Machine-learning estimates, not calculations

{"compound": "Pt2Si3(0001) [P6_3/mmc]/Hf5Ge3(0001) [P6_3/mcm] junction", "method": "surrogate r²SCAN+rVV10", "work of separation [J/m²]": 3.4}
{"compound": "CoSn2(101) [I4/mcm]/CaGeN2(110) [I-42d] junction", "method": "surrogate r²SCAN+rVV10", "remark": "this method failed a lab check: work of separation", "work of separation [J/m²]": 1.1}
{"compound": "TiW(110) [Fd-3m] [bcc (110)]/Cu(111) [Fm-3m] junction", "method": "surrogate r²SCAN+rVV10", "work of separation [J/m²]": 4}
{"compound": "NbTe4(110) [P4/mcc]/MoTe2(0001) [P6_3/mmc] junction", "method": "surrogate r²SCAN+rVV10", "remark": "this method failed a lab check: work of separation", "work of separation [J/m²]": 0.2}